Surrogate-model predictions

We ran ML-estimated HSE06 on Ga substituting for Si next to N at an interstitial site in 4H-SiC in P63mc and found that its binding energy (positive if they attract) (Fermi level at the conduction band's bottom) is -0.55 eV.
We ran surrogate HSE06 on Mn on Hf's site next to interstitial Hf in monoclinic HfO2 and found that its binding energy when E_F lies at the conduction band's bottom is 1.17 eV.
When Ca on Ga's site next to Hf on Ga's site in α-GaN is calculated with estimated HSE06, the energy gain upon Ca_Ga(0) + Hf_Ga(+1) → Ca_Ga–Hf_Ga(+1) is 0.24 eV.
When a complex of a P_O substitution and a K_i interstitial in α-quartz SiO2 is calculated with ML-HSE06, the binding energy with the Fermi level at the valence band's top is -1.03 eV.
We ran estimated HSE06 on substitutional S on the O site next to W on the Al sublattice in α-Al2O3 and found that its binding energy (positive if they attract) (Fermi level at the valence band's top) is -2.68 eV.